Estimates, from a fitted model

ML-estimated maximum zone-centre phonon frequency [cm-1]:
BCd₃O₆Rh | 1100
B8H8Br2PdN2O2 | 3300
CNa₃O₇SbSr | 1300
monoclinic CuLaP₂S₆ (space group P2₁/c, no. 14) | 580
rhombohedral Ce₀.₁₆Sb₇.₈₄S₃ (space group R3̄m, no. 166) | 240
Fe₂O₈Se₃ | 860
Cu₀.₀₆₄Na₀.₂₅₆Bi₂Se₃ | 180
PdCo₀.₉₄Mn₀.₀₆O₂ | 730
As₂Ce₂O₅Zn | 640
H₄OS₃Sn | 2500
As₂CuH₂Mn₂O₉ | 1900
Br₂Ni₅O₁₂Pt₄ | 650
Cs₂H₉Re | 2000
orthorhombic CSeHN (space group Pnma, no. 62) | 4100
Ni3SO6 | 1100
Ca₂Co₀.₉₇Cu₀.₀₃WO₆ | 830
GeTbY | 200
Ge₂Sn | 270
Cl₁₂Mg₃NiRb₄ | 340
Cu3TeS3F | 410
SmOF (space group R-3m) | 470
NaTb2Br7 | 200
AuBa₃BrSe₄ | 230
N₂Na₂Pt | 810
CuKN₂ | 1600
O₆SW | 1300
CdO0.97S0.03 | 340
K₀.₇₅Cs₀.₂₅I | 100
Bi₀.₇Er₀.₃VO₄ | 900
Cd₂Hf₂O₇ | 720
AlAs₂Sm | 330
S₄SiTi | 590